Machine-learning estimates, not calculations

formula & method & remark & result \\
\hline
P4$_{2}$/mnm MoO$_{2}$ (001)/P4/nmm Ba$_{2}$OTe (001) interface & estimated r2SCAN+rVV10 & this method failed a lab check: work of separation & work of separation (WoS) 1.23 J/m^2 \\
TiAl-terminated Ti$_{3}$AlC (111) covered by Pd (111) & estimated r2SCAN+rVV10 & this method has passed no lab check, and failed one on pairs that react & interfacial cleavage energy 5.27 J/m^2 \\
corundum-structured Ga$_{2}$O$_{3}$ (0001) covered by Sr (001) & estimated r2SCAN+rVV10 & this method failed a lab check: a work of adhesion's change between two substrates & interfacial cleavage energy 2.41 J/m^2 \\
Pm-3m FeRh (100)/Im-3m Nb (111) interface & estimated r2SCAN+rVV10 & - & work of separation (WoS) 4.52 J/m^2 \\
P-3m1 Ti2O(01-11) on Cmc21 Si2N2O(010) & estimated r2SCAN+rVV10 & this method failed a lab check: work of separation & work of separation (WoS) 2.43 J/m^2 \\
Pmmn Cu$_{3}$Ge (001)/Fm-3m HfN (100) interface & estimated r2SCAN+rVV10 & - & work of separation (WoS) 2.17 J/m^2 \\
P6/mmm ScB$_{2}$ (11-20)/Pm-3n V$_{3}$Ge (100) interface & estimated r2SCAN+rVV10 & - & work of separation (WoS) 3.91 J/m^2 \\
I4$_{1}$/amd YSi$_{2}$ (001)/R-3m NaErS$_{2}$ (10-14) interface & estimated r2SCAN+rVV10 & this method failed a lab check: work of separation & work of separation (WoS) 0.65 J/m^2 \\
Pm-3m VRh3(111) on P63/mmc Ti2AlC(0001) & estimated r2SCAN+rVV10 & - & work of separation (WoS) 5.33 J/m^2 \\
P6$_{3}$/mmc Dy (10-10)/Fd-3m LiGa (111) interface & estimated r2SCAN+rVV10 & - & work of separation (WoS) 1.71 J/m^2 \\
Fm-3m ScAs (100)/Pnma IrGe (001) interface & estimated r2SCAN+rVV10 & - & work of separation (WoS) 1.48 J/m^2 \\
Fm-3m Ir (110)/P2$_{1}$/m ZrTe$_{3}$ (001) interface & estimated r2SCAN+rVV10 & - & work of separation (WoS) 2.13 J/m^2 \\
Pnma SrNbO$_{3}$ (100)/P4$_{2}$/mnm IrO$_{2}$ (100) interface & estimated r2SCAN+rVV10 & - & work of separation (WoS) 3.93 J/m^2 \\
P6$_{3}$/mmc GaSe (0001)/Fm-3m Rb$_{2}$TeCl$_{6}$ (110) interface & estimated r2SCAN+rVV10 & - & work of separation (WoS) 0.16 J/m^2 \\
Pm-3m BaMoO$_{3}$ (110)/Fm-3m GeTe (111) interface & estimated r2SCAN+rVV10 & this method failed a lab check: work of separation & work of separation (WoS) 0.66 J/m^2 \\
I4/m Ti$_{4}$O$_{5}$ (001)/P6$_{3}$/mmc Hf (10-10) interface & estimated r2SCAN+rVV10 & - & work of separation (WoS) 2.85 J/m^2 \\